# ML estimates for possibly hypothetical materials

Compound & Space group & Functional & Imaginary part of the dielectric constant due to interband transitions at 1 eV \\
\hline
Mg8Pd2Pt & Immm & ML-r²SCAN & 34.4 \\
SrAu5Ga2Bi & P4/mmm & ML-r²SCAN & 37.8 \\